Surrogate-model predictions

| Crystal | Functional | Remark | Ideal work of separation [J/m2] |
|---|---|---|---|
| La (001)/SnO2 (110) | surrogate r2SCAN+rVV10 | this method failed a lab check: a work of adhesion's change between two substrates | 3.5 |
| film of PtS (110) on NaRhO2 (0001) | surrogate r2SCAN+rVV10 | - | 1 |
| film of CoB (001) on CsCuO (110) | surrogate r2SCAN+rVV10 | this method failed a lab check: work of separation | 0.7 |
| film of LuPd (110) on FePt (101) | surrogate r2SCAN+rVV10 | - | 3.5 |
| Fm-3m DyH2(110) on Immm Na2PtO2(010) | surrogate r2SCAN+rVV10 | this method failed a lab check: work of separation | 1.1 |
| Pm-3m YPd3(110) on R-3m RbTbS2(10-14) | surrogate r2SCAN+rVV10 | this method failed a lab check: work of separation | 1.5 |
| film of NbAu2 (10-11) on CaTi2O4 (001) | surrogate r2SCAN+rVV10 | - | 2.4 |
| film of SmRh (110) on Pt2Si (101) | surrogate r2SCAN+rVV10 | - | 3 |
| film of CuAl (001) on K (100) | surrogate r2SCAN+rVV10 | - | 1.3 |
| film of TaTe2 (20-1) on Pd2Si (0001) | surrogate r2SCAN+rVV10 | - | 1.3 |
| film of PtGe2 (101) on NaScO2 (10-14) | surrogate r2SCAN+rVV10 | this method failed a lab check: work of separation | 0.9 |
| film of Sr2Nb2O7 (010) on GaP (110) | surrogate r2SCAN+rVV10 | - | 0.9 |
| P63/mmc Dy(10-11) on P-62m TaN(11-20) | surrogate r2SCAN+rVV10 | - | 3.6 |
| film of Hf3Ge (100) on NaLuS2 (10-14) | surrogate r2SCAN+rVV10 | this method failed a lab check: work of separation | 1.5 |
| film of Hf3Ge2 (100) on IrSi (011) | surrogate r2SCAN+rVV10 | - | 3.5 |
| Al3Sc (111)/Mo2B (101) | surrogate r2SCAN+rVV10 | this method has passed no lab check, and failed one on pairs that react | 3.6 |
| film of Li2AgSb (110) on RbLuS2 (10-11) | surrogate r2SCAN+rVV10 | - | 0.5 |
| film of MnPd (110) on BaZnF4 (110) | surrogate r2SCAN+rVV10 | this method failed a lab check: work of separation | 1 |
| Pm-3m NbRh3(111) on P63/mmc V2AlC(0001) | surrogate r2SCAN+rVV10 | - | 5.5 |
| film of Ta2GaC (0001) on Sr3P2O8 (0001) | surrogate r2SCAN+rVV10 | this method failed a lab check: work of separation | 0.5 |
| film of Ta (110) on Ag (100) | surrogate r2SCAN+rVV10 | - | 3 |
| film of CoGe2 (111) on Rh2P (100) | surrogate r2SCAN+rVV10 | - | 4.1 |
| film of Ni3Se2 (10-11) on hexagonal YSi2 (10-11) | surrogate r2SCAN+rVV10 | - | 1.3 |
| P6/mmm NbB2(10-11) on P6322 Ni3N(10-11) | surrogate r2SCAN+rVV10 | - | 4.5 |